These calculated values have been blurred a little, so none is exact

1. monoclinic gallium oxide, pair made of the O vacancy and a Si dopant on a Ga site: approximate HSE06 binding energy E_b (Si_Ga^{1+} + V_O^{0} -> (Si_Ga–V_O)^{1+}, isolated defects minus complex) -1.01 eV
2. 3C-SiC [F-43m], N on C's site next to a vacancy of Si: approximate HSE06 (1-/0) charge transition level above the VBM 1.55 eV
3. m-hafnium oxide, pair made of a Mg dopant on a Hf site and a La dopant on a Hf site: approximate HSE06 (remark: the host may rearrange around La_Hf–Mg_Hf(+2); the host may rearrange around La_Hf(+1); the host may rearrange around Mg_Hf(+1)) binding energy E_b (La_Hf^{1+} + Mg_Hf^{1+} -> (La_Hf–Mg_Hf)^{2+}, isolated defects minus complex) 0.78 eV
4. wurtzite GaN [P63mc], In on Ga's site next to interstitial F: approximate HSE06 (remark: In_Ga–F_i(+1) is lower with its parts further apart; In_Ga–F_i can rearrange into a lower defect; the host may rearrange around In_Ga–F_i(+1)) (1-/1+) charge transition level above the VBM 0.79 eV
5. α-quartz silica, pair made of K in an interstitial position and a Sn dopant on a Si site: approximate HSE06 (remark: the host may rearrange around Sn_Si–K_i(-1)) (1-/1+) charge transition level above the VBM 3.74 eV
6. sapphire (alumina), pair made of the O self-interstitial and an Y dopant on an Al site: approximate HSE06 binding energy E_b (Y_Al^{1+} + O_i^{1+} -> (Y_Al–O_i)^{2+}, isolated defects minus complex) 0.13 eV
7. zincblende gallium arsenide [F-43m], pair made of the Ga vacancy and a Mg dopant on a Ga site: approximate HSE06 (remark: Mg_Ga–v_Ga can rearrange into a lower defect) (4-/3-) charge transition level above the VBM 0.94 eV
8. HZO [Pc], pair made of a Ta dopant on a Hf site and a C dopant on an O site, ordered mixed crystal: approximate HSE06 binding energy E_b (neutral pair from neutral constituents, isolated defects minus complex) 2.17 eV
9. BeO [P63mc], Ag migration by the interstitial mechanism, wurtzite, charge +1: approximate HSE06 (remark: In r2SCAN a form with the displaced host atom further from the guest, or the host further rearranged, lies up to 0.2 eV below the lowest compact form) ΔE_m for migration in the (0 0 1) plane 0.75 eV
10. rutile SnO2 [P42/mnm], F on O's site next to a vacancy of Sn: approximate HSE06 (remark: the host may rearrange around F_O–v_Sn(0); F_O–v_Sn can rearrange into a lower defect) (2-/0) charge transition level above the VBM 1.7 eV
11. LiTaO3 [R3c], Cu migration by the interstitial mechanism, rhombohedral, charge +2, unpaired electrons: 1: approximate HSE06 ΔE_m for migration in the (0 0 1) plane 0.45 eV
12. boron nitride [F-43m], pair made of a C dopant on a B site and a Be dopant on a B site: approximate HSE06 binding energy E_b (Be_B^{1-} + C_B^{1-} -> (Be_B–C_B)^{2-}, isolated defects minus complex) -0.1 eV